# Values estimated by a neural network for materials that may not exist

1. CaSbF₅ (P2₁/c, #14), Sbᵢ center: ML-r2SCAN with HSE06 band edges (remark: further charges may be stable) charge-state transition level (+/0) referenced to the VBM 3.18 eV
2. indium monophosphide (InP) (F4̄3m, #216), O_P center: ML-DD-RSH-CAM (remark: further charges may be stable) charge-state transition level (+/0) referenced to the VBM 1.13 eV
3. Ag2GeTeS2 (Cc), interstitial Ag: ML-DD-RSH-CAM (remark: further charges may be stable) charge-state transition level (+/0) referenced to the VBM 1.36 eV
4. Ba2YSbO6 (Fm-3m), N on O's site: ML-HSE06 (remark: further charges may be stable) charge-state transition level (+/0) referenced to the VBM 1.31 eV